# Properties predicted by machine learning

formula	space group	case	functional	remark	donor level (+1/0) above Ev [eV]
β-K2SO4-type Tl2SeO4	-	Pr replacing Se	ML-r2SCAN with HSE06 band edges	further charges may be stable; 4f levels left out	1.35
In1 P1	#216	Ge replacing In	ML-DFT-HSE06	further charges may be stable	1.40